Estimates, from a fitted model

Columns: ML-estimated band gap [eV]; ML-estimated highest phonon frequency ω_max [cm⁻¹]; ML-estimated total thermal conductivity [W/(m K)]; ML-estimated bulk modulus [gigapascals]; ML-estimated Debye temperature [kelvin]
BaB5.9Au0.1 | 2.1 1160 18.4 148 722
BeAlTlHg2Te5 | 1.1 515 0.455 30.5 143
Hg2Si2O7 | 3.5 1056 3.25 80 281
PrCr0.92Mo0.08O3 | 2.6 709 4.20 189 519
CrPSe4 | 1.0 486 3.29 29.3 210
ScV2TlS7 | 1.1 492 1.17 27.7 221
CaFeCr4O8 | 2.3 705 3.80 180 555
CsNbNiI5Br3 | 1.2 281 0.405 12.1 112